## P21/c SrNb2O6 (010) grown on F-43m ZnSe (111)A, coincidence cell 2
ML-r²SCAN+rVV10 results
remark: this method failed a lab check
separation work: 0.78 J m⁻²

## F1 Te1 Y1 [No. 129], (111)-oriented surface, from the bulk band edges
ML-hybrid DFT (HSE06) results
E_vac − E_VBM: 4.76 eV

## amorphous Ge14As11Se75
ML-hybrid DFT (HSE06) results
remark: a learned potential made the glass
predicted gap without tail states: 2.33 eV

## As3 Ga1 O9 [No. 9], (13-3)-oriented surface, from the bulk band edges
ML-hybrid DFT (HSE06) results
E_vac − E_VBM: 10.24 eV

## amorphous Al0.6Si0.4O1.43N0.18
ML-DFT (r2SCAN) results
remark: a learned potential made the glass
energy of formation per atom: -2.79 eV per atom

## O2 Sb1 Se6 [No. 12], (20-1)-oriented surface
ML-r²SCAN+rVV10 results
vacuum work function: 5.50 eV

## amorphous Hf59Al38S3 oxide
ML-r²SCAN with HSE06's shift results
remark: a learned potential made the glass; this method failed a lab check
predicted Tauc band gap: 5.63 eV

## Ni1 O3 Sn1 [No. 161], substitutional Cl impurity at the O site, in the growth that favours it most
ML-r²SCAN with HSE06 band edges results
remark: further charges may be stable
formation energy (EF = Eg/2): 1.54 eV

## N2 S4 [No. 102]
ML-evGW0 results
predicted band-gap energy: 3.49 eV

## CaAu2SnS4 [I222], Pt on Au's site
ML-DD-RSH-CAM results
remark: further charges may be stable
ε(+/0) − Ev: 0.95 eV

## As2 Cd2 Mg1 [No. 142], Cd-on-As antisite
ML-r²SCAN+rVV10 with HSE06 band edges results
remark: further charges may be stable
ε(+/0) − Ev: 0.71 eV

## Ti-terminated TiB2 (0001) (aluminium diboride type)/CuAu (101) interface
ML-r²SCAN+rVV10 results
remark: this method failed a lab check
ideal work of separation (W_sep): 4.26 J m⁻²

## Ba3ScPu2O9 [P3m1]
ML-r²SCAN+U results
G: 64 GPa

## Be3 Os1 [No. 221], (210)-oriented surface
ML-DFT-PBEsol results
vacuum work function: 4.80 eV

## Bi1 O6 P1 Zn1 [No. 149]
ML-DFT (r2SCAN) results
remark: without LO-TO splitting
maximum zone-center phonon frequency (no LO-TO splitting): 814 cm-1

## Sc3Si5/Ge (111) interface
ML-r²SCAN with HSE06 band edges results
remark: this method failed a lab check
n-SBH: 0.27 eV

## amorphous Si0.64Mg0.31Ti0.05O1.19N0.33
ML-DFT (r2SCAN) results
remark: a learned potential made the glass
predicted bandgap with tail states: 2.60 eV

## Na1 Pr1 Te2 [No. 227]
ML-r²SCAN+rVV10 results
bulk modulus B0: 33.7 GPa

## YCo5Si3 [P63/m]
ML-DFT (r2SCAN) results
predicted band-gap energy: 0.00 eV

## Be6 Mo4 Rh2 Zn3 [No. 139]
ML-DFT (r2SCAN) results
bulk modulus B0: 181 GPa

## amorphous Te50Sb22S18Ge10
ML-r²SCAN with HSE06's shift results
remark: a learned potential made the glass; this method failed a lab check
predicted Tauc band gap: 0.79 eV

## In0.8125Ga0.1875P0.625Sb0.375–Ga0.25Al0.75Sb heterointerface, (001) orientation, at the in-plane lattice constant of InP
ML-HSE06 + spin-orbit coupling results
remark: this method failed a lab check
valence band offset Ev(In0.8125Ga0.1875P0.625Sb0.375) − Ev(Al0.75Ga0.25Sb): -0.22 eV

## Bi1 Ga3 Sc4 [No. 44]
ML-DFT (r2SCAN) results
G: 46.5 GPa

## W [No. 223], dilute solid solution of bismuth
ML-DFT (r2SCAN) results
ΔH_sol (elemental solute reference): 3.85 eV